Rough figures, taken from calculations and perturbed at random

Task: estimate the approximate r2SCAN result for migration of the H interstitial in hexagonal BN (P63/mmc, #194) (1- charge state).
Answer: migration barrier within the (0 0 1) plane 0.22 eV